Formula & Space group & Theory & Remark & Result \\
\hline
SrGeOS$_2$ & P4/m & ML-DFT-r2SCAN & - & formation energy per atom -1.68 eV/atom \\
SnHf$_3$O$_8$ & I-42m & ML-DFT-r2SCAN & - & electronic dielectric constant 4.67 \\
interface between Pb (111) and ZnGa$_2$O$_4$ (001) & - & ML-r2SCAN+rVV10 & this method failed a lab check & reversible work per unit area to separate the interface into two free surfaces 0.63 J m⁻² \\
interface between Pt (111) and PbF$_2$ (111) & - & ML-r2SCAN+rVV10 with HSE06 band edges & - & n-type Schottky barrier 3.28 eV \\